Calculated results with some random noise added

| Crystal | Space group | Case | Theory | Remark | Result |
|---|---|---|---|---|---|
| 4H-SiC | P63mc | vanadium (V, which isn't a vacancy) on Si's site next to a vacancy of C | approximate HSE06 hybrid DFT | - | E_bind (vanadium_{Si}^× + V_{C}^× -> (vanadium_{Si}-V_{C})^×, energy cost of separating the pair) 1.99 eV |
| wurtzite AlN | P6_3mc | Cl_{i} diffusion, singly negative | approximate r2SCAN meta-GGA | r2SCAN's barrier changed by +0.32 eV from the smaller supercell to the larger, so it may not be converged in the cell's size | migration energy barrier Em parallel to the (0 0 1) plane 1.36 eV |
| corundum (Al2O3) | - | (V_{Al}–N_{O}) defect complex | approximate HSE06 hybrid DFT | N_O–v_Al can rearrange into a lower defect | charge-state transition level (3−/−) referenced to the VBM 2.46 eV |
| diamond-cubic Ge | - | (V_{Ge}–Ga_{Ge}) defect complex | approximate HSE06 hybrid DFT | - | E_bind (Ga_{Ge}′ + V_{Ge}′ -> (Ga_{Ge}-V_{Ge})′′, energy cost of separating the pair) 0.57 eV |
| hexagonal BN | - | (V_{N}–C_{B}) defect complex | approximate HSE06 hybrid DFT | C_B–v_N can rearrange into a lower defect | charge-state transition level (+/2+) referenced to the VBM 1.1 eV |
| zinc-blende GaAs | F-43m | N on As's site next to Se on As's site | approximate HSE06 hybrid DFT | - | E_bind (N_{As}^× + Se_{As}^• -> (N_{As}-Se_{As})^•, energy cost of separating the pair) 0.24 eV |
| GaSb-I | - | (H_{i}–V_{Sb}) defect complex | approximate HSE06 hybrid DFT | v_Sb–H_i(-1) can rearrange into a lower defect; v_Sb–H_i can rearrange into a lower defect | charge-state transition level (−/0) referenced to the VBM 0.47 eV |
| hafnon (HfSiO4) | - | (Si_{Hf}–La_{Hf}) defect complex | approximate HSE06 hybrid DFT | - | E_bind (La_{Hf}′ + Si_{Hf}^• -> (La_{Hf}-Si_{Hf})^×, energy cost of separating the pair) 0.62 eV |
| rhombohedral LaAlO3 | R-3c | Ca on La's site next to N on O's site | approximate HSE06 hybrid DFT | the host may rearrange around Ca_La–N_O(+1) | charge-state transition level (+/2+) under the CBM 3.57 eV |
| bixbyite Y2O3 | Ia-3 | Hf_{i} diffusion, net charge +4 | approximate r2SCAN meta-GGA | r2SCAN's barrier changed by -0.49 eV from the smaller supercell to the larger, so it may not be converged in the cell's size; In r2SCAN a form with the displaced host atom further from the guest, or the host further rearranged, lies up to 0.4 eV below the lowest compact form | E_mig for 3D diffusion 1.62 eV |
| bixbyite In2O3 | Ia-3 | Al on In's site next to Mo on In's site | approximate HSE06 hybrid DFT | - | E_bind (neutral pair from neutral constituents, energy cost of separating the pair) 0.09 eV |
| zinc-blende SiGe | - | (Sn_{Ge}–Sn_{Ge}) defect complex, modeled as an ordered alloy | approximate HSE06 hybrid DFT | Sn_Ge–Sn_Ge(0) can rearrange into a lower defect; Sn_Ge(0) can rearrange into a lower defect | E_bind (neutral pair from neutral constituents, energy cost of separating the pair) -0.05 eV |
| β-Ga2O3 | C2/m | N on O's site next to Ti on Ga's site | approximate HSE06 hybrid DFT | N_O–Ti_Ga(+5) may not be converged; the host may rearrange around N_O–Ti_Ga(+5) | E_bind (N_{O}^•••• + Ti_{Ga}^• -> (N_{O}-Ti_{Ga})^•••••, energy cost of separating the pair) -1.87 eV |
| hexagonal La2O3 | P-3m1 | B_{i} diffusion, singly negative, unpaired electrons: 2 | approximate HSE06 hybrid DFT | If the spin changes on the way, to 0 unpaired electrons, the barrier in r2SCAN could be as low as 1.32 eV; If the spin changes on the way, to 0 unpaired electrons, the barrier in HSE06 could be as low as 1.39 eV | migration energy barrier Em parallel to the (0 0 1) plane 2.05 eV |
| monoclinic ZrO2 | P2_1/c | (H_{i}–F_{i}) defect complex | approximate HSE06 hybrid DFT | F_i–H_i can rearrange into a lower defect; the host may rearrange around F_i(0); F_i can rearrange into a lower defect | E_bind (F_{i}^× + H_{i}^• -> (F_{i}-H_{i})^•, energy cost of separating the pair) 0.24 eV |
| fcc Ni | Fm-3m | vacancy-mediated Ge diffusion on the Ni sublattice | approximate r2SCAN meta-GGA | - | E_mig for 3D diffusion 0.97 eV |
| B1 MgO | - | Ti_{Mg} | approximate HSE06 hybrid DFT | - | charge-state transition level (+/2+) referenced to the VBM 2.96 eV |
| monoclinic HfO2 | P21/c | Mg on Hf's site next to interstitial H | approximate HSE06 hybrid DFT | - | E_bind (neutral pair from neutral constituents, energy cost of separating the pair) 5.21 eV |
| zinc-blende InP | F-43m | Ga_{P} | approximate HSE06 hybrid DFT | Ga_P(+1) can rearrange into a lower defect | charge-state transition level (0/+) referenced to the VBM 1.02 eV |
| Si2N2O | Cmc21 | Al on Si's site next to interstitial H | approximate HSE06 hybrid DFT | - | E_bind (Al_{Si}′ + H_{i}′ -> (Al_{Si}-H_{i})′′, energy cost of separating the pair) -0.27 eV |
| monoclinic HfZrO4 | Pc | (N_{O}–Mg_{Hf}) defect complex, modeled as an ordered alloy | approximate HSE06 hybrid DFT | the host may rearrange around N_O(+5); N_O(+5) may not be converged | E_bind (Mg_{Hf}′′ + N_{O}^••••• -> (Mg_{Hf}-N_{O})^•••, energy cost of separating the pair) 3.98 eV |
| α-quartz SiO2 | P3_221 | (Ga_{Si}–As_{Si}) defect complex | approximate HSE06 hybrid DFT | - | charge-state transition level (2−/0) referenced to the VBM 5.86 eV |
| ordered crystalline InGaZnO4 | P2/m | P_{i} diffusion, net charge +5 | approximate r2SCAN meta-GGA | In r2SCAN a form with the displaced host atom further from the guest, or the host further rearranged, lies up to 0.3 eV below the lowest compact form | barrier to migration in the [0 1 0] direction 2.38 eV |
| wurtzite GaN | P6_3mc | Ga_{i} | approximate HSE06 hybrid DFT | - | charge-state transition level (2+/3+) referenced to the VBM 1.9 eV |
| CdTe | F-43m | N migration by the interstitial mechanism, zinc-blende, charge 0, unpaired electrons: 1 | approximate HSE06 hybrid DFT | The search reached its limit of time before it had tried every likely hop, so a lower path is likelier than usual | E_mig for 3D diffusion 1.11 eV |
| YOF | R-3m | Ag migration by the interstitial mechanism, rhombohedral, charge +1 | approximate HSE06 hybrid DFT | - | E_mig for 3D diffusion 2.58 eV |
| zinc-blende AlAs | F-43m | Cl_{i} diffusion, singly positive | approximate r2SCAN meta-GGA | - | E_mig for 3D diffusion 1.23 eV |
| anatase TiO2 | I4_1/amd | Ga_{i} diffusion, triply positive | approximate HSE06 hybrid DFT | - | E_mig for 3D diffusion 0.93 eV |
| wurtzite ZnO | P63mc | F on O's site next to In on Zn's site | approximate HSE06 hybrid DFT | - | E_bind (F_{O}^• + In_{Zn}^• + 2 e⁻ -> (F_{O}-In_{Zn})^×, energy cost of separating the pair) -0.72 eV |
| diamond cubic Si | - | V_{Si} | approximate HSE06 hybrid DFT | - | charge-state transition level (+/2+) referenced to the VBM 0.47 eV |
| garnet Y3Al5O12 | Ia-3d | Mo_{i} diffusion, triply positive, unpaired electrons: 3 | approximate HSE06 hybrid DFT | - | E_mig for 3D diffusion 1.38 eV |
| C54 TiSi2 | Fddd | He_{i} diffusion | approximate r2SCAN meta-GGA | - | E_mig for 3D diffusion 0.23 eV |